Bi3Mn(AuO3)6 in P-1
functional: ML-DFT (r2SCAN)
predicted VBM–CBM gap: 0.23 eV

InxAl1−xSb (x = 0.0625)–AlSb heterointerface (substrate: In0.555Ga0.445As(001))
functional: ML-HSE06 + spin-orbit coupling
remark: this method failed a lab check
valence-band edge of In0.0625Al0.9375Sb above that of AlSb: 0.06 eV

Y(0001)/LaAlO3(11−20) interface
functional: ML-r²SCAN+rVV10
remark: this method failed a lab check
work of separation: 1.95 J m⁻²

MgSc2Te4 in Fd-3m, interstitial V
functional: an ML model of the study of a defect (r²SCAN+rVV10, against HSE06's band edges)
remark: further charges may be stable
E_form (mid-gap Fermi level, growth conditions favoring the defect): 1.28 eV

Mg2GeSiP4 in I-4, substitutional B on the Si site
functional: ML-hybrid DFT (HSE06)
remark: further charges may be stable
(0/−1) defect level above the top of the valence band: 0.30 eV

Ca2NbN3(021) in Cmce
functional: ML-DFT (r2SCAN)
surface energy σ: 1.24 J m⁻²

crystalline AlOs/Al2O3, interfacial oxygen 2 nm⁻²
functional: ML-DFT (r2SCAN)
remark: a learned potential made the glass; this method failed a lab check
eWF: 4.48 eV

BaYbSi4N7 in P63mc
functional: ML-DFT (r2SCAN)
remark: without LO-TO splitting
highest phonon wavenumber at q = 0 (without LO–TO splitting): 1059 cm^-1

Zn2Au5Al in Pbam
functional: ML-DFT (r2SCAN)
predicted VBM–CBM gap: 0.00 eV

Pb3PtNiSe2S4 in Cc
functional: ML-HSEsol
enthalpy of formation: -0.50 eV atom⁻¹

rhodium monosilicide in P21/c
functional: ML-DFT (r2SCAN)
remark: without LO-TO splitting
highest phonon wavenumber at q = 0 (without LO–TO splitting): 429 cm^-1

chromium(III) molybdate(10-10) in P63mc, from the bulk band edges
functional: ML-hybrid DFT (HSE06)
valence band maximum below the vacuum level: 9.42 eV